Machine-learning estimates, not calculations

- Im-3m W(111) on F-43m AlAs(111)B: ML-r²SCAN+rVV10 (remark: this method failed a lab check: work of separation) work of separation 3.2 J/m²
- PtAl(111)/CuAl(001): ML-r²SCAN+rVV10 work of separation 3.5 J/m²
- PtCoO2(01-12)/Ba2BiSbO6(11-20): ML-r²SCAN+rVV10 (remark: this method failed a lab check: work of separation) work of separation 1.2 J/m²
- Zr(0001) bonded to Y2SiO5(001): ML-r²SCAN+rVV10 (remark: this method failed a lab check: a work of adhesion's change between two substrates) work of separation 1.7 J/m²
- Immm V3B4(001) on I-4 Ni3P(110): ML-r²SCAN+rVV10 work of separation 5 J/m²
- β-Co(111)/BaF2(111): ML-r²SCAN+rVV10 (remark: this method failed a lab check: work of separation) work of separation 0.5 J/m²
- YbSi2(11-21)/Ag2SiO3(001): ML-r²SCAN+rVV10 (remark: this method failed a lab check: work of separation) work of separation 2.6 J/m²
- NbP(103)/MgF2(110): ML-r²SCAN+rVV10 (remark: this method failed a lab check: work of separation) work of separation 0.4 J/m²